Machine-learning estimates, not calculations

{"compound": "SiC", "system": "interstitial Co atom, q = +3, 3C", "method": "ML-predicted r2SCAN", "hopping barrier for long-range diffusion [eV]": 3.42}